tin monosulfide (100) [Pnma]/HfPdSn(110) [F-43m]
functional: ML-r2SCAN+rVV10
remark: this method failed a lab check
W<sub>sep</sub>: 1.36 J m-2